# Properties predicted by machine learning for known or invented materials (not calculations)

| compound | symmetry | method | result |
|---|---|---|---|
| Lu₂Ge₃Ga₅ | #99 | ML-r²SCAN | r2SCAN plasma frequency 4.9 eV |
| MoThSi₂ | #62 | ML-r2SCAN+rVV10 | plasma energy 2.3 eV |
| AlMg₄Ti₅ | #123 | ML-r2SCAN, from the Fermi surface | average plasma frequency ωp 2.5 eV |
| Pd₉Sn₃Sc₈Ba₃ | #31 | ML-r2SCAN+rVV10 | plasma energy 1.9 eV |
| AlGa₂AuLa | #44 | ML-r²SCAN | plasma energy 4.3 eV |
| Fe₁₃Ir₄Ca₂ | #36 | ML-r²SCAN | plasma energy 2.5 eV |
| InFeMnTi | #216 | ML-r²SCAN | plasma energy 3.9 eV |
| CdAgTi₂ | #99 | ML-r²SCAN | r2SCAN plasma frequency 3.6 eV |
| Sc2IrGe3 | Cm | ML-r²SCAN | plasma energy 3.4 eV |
| Ni₄Sc₃As₄ | #71 | ML-r²SCAN | plasma energy 2.5 eV |
| Pd₃Tc₃Ga₄Zr₅ | #47 | ML-r²SCAN | plasma energy 2.8 eV |
| TbPr₇P₁₂Au₄ | #44 | ML-r²SCAN | plasma energy 2.0 eV |